At the ML-r2SCAN+rVV10 level, two-layer PbGeTe₃ (remark: this method failed a lab check) shows a W_sep of 0.31 J/m^2.
According to ML-hybrid DFT (HSE06), ZnTi(SO₄)₃ [No. 161] has an estimated band gap Eg of 4.1 eV.
According to ML-PBE0, Ba2GeO4 [I4/mmm] has an ε∞ of 3.9.
At the ML-DFT (r2SCAN) level, Zn₂Pt₃O₈ [No. 12] shows a static k value of 11.
At the ML-DFT (r2SCAN) level, Rb₃Pd₂S₄ [No. 162] shows an estimated band gap Eg of 0.0 eV.
At the ML-r2SCAN+rVV10 level, amorphous Ge31P13Bi56 (remark: a learned potential made the glass) shows a formation energy of 0.1 eV/atom.
According to ML-r2SCAN+rVV10, In (101) deposited on Mo₂B (101) (remark: this method failed a lab check) has an ideal work of separation of 2.8 J/m^2.
At the ML-r2SCAN+U+rVV10 level, Ge3H4MgO5 [Pc] shows an electron effective mass m* of 1.2 m_0.
At the ML-r2SCAN+D3 level, Te₄₈Se₂₃Si₂₂Ge₇ glass (remark: a learned potential made the glass) shows a formation energy of -0.1 eV/atom.
According to ML-DFT (r2SCAN), Cu₂ZnBTe₃Cl(010) [No. 31] has a VBM depth below vacuum of 4.8 eV.
According to ML-DFT (r2SCAN), CaCo₂N₂(10-10) [No. 164] has a work function Φ of 2.3 eV.
At the ML-r2SCAN+D3 level, S₄₄As₂₉Ge₂₇ glass (remark: a learned potential made the glass) shows an estimated energy gap excluding band tails of 1.7 eV.
According to ML-r2SCAN+rVV10, Y2GeS [R-3m] has a shear modulus μ of 50 GPa.
At the ML-DFT (r2SCAN) level, Sr₂NiAg [No. 38] shows a shear modulus μ of 17 GPa.
At the ML-DFT (r2SCAN) level, Hf₂Zr₃Mn₇Sn₃As₄Pd₂ [No. 129] shows a plasma energy ħω_p of 2.2 eV.
According to ML-r2SCAN+U+rVV10 and HSE06, Al2CoO3(SO4) [Pbcm] has a static k value of 7.